Crystal; Symmetry; Functional; Bare plasma frequency ωpl [eV]
SrMgSn3; I-4m2; ML-DFT-r2SCAN; 3.92
EuPuMn6O5F13; R-3m; ML-r2SCAN+U; 0.62
intermetallic BaAu6Sn4; Cmmm; ML-DFT-r2SCAN; 4.43
BaSn2Pd2In3; Amm2; ML-DFT-r2SCAN; 4.12
intermetallic Ru7Ga3; Pm; ML-DFT-r2SCAN; 2.90
Bi7Rh2Se2 (bismuth rhodium selenide); Imm2; ML-DFT-r2SCAN; 2.41
intermetallic Y2HfAl9; P4/mmm; ML-DFT-r2SCAN; 5.27
Ta4Al4Ni2Pd10Rh; Pbam; ML-DFT-r2SCAN; 2.79
PdPtTe3 (palladium platinum telluride); P21/m; ML-DFT-r2SCAN; 3.25
intermetallic Be2Sc; I4/mmm; ML-DFT-r2SCAN; 5.40
W2MoSi3 (tungsten molybdenum silicide); P4/nmm; ML-DFT-r2SCAN; 3.88
intermetallic CaNbPd; Pnma; ML-DFT-r2SCAN; 2.92
Sr18Bi3Sb3Pt2N2; Cmc21; ML-r2SCAN+rVV10; 0.97
Zr3Ti3Ge2Si; P-62m; ML-DFT-r2SCAN; 2.30
intermetallic ErPtSn; P-62m; ML-DFT-r2SCAN; 3.16
Ca4O3 (calcium oxide); R-3m; ML-r2SCAN+rVV10; 2.37